ML-r2SCAN+rVV10 gives an IrTe$_2$ contact to PtSe$_2$ monolayer an unrelaxed interfacial cleavage energy of 0.4 J/m2.
ML-r2SCAN+rVV10 predicts that a Fe(100) contact to GaSe monolayer has an unrelaxed interfacial cleavage energy of 1.8 J/m2.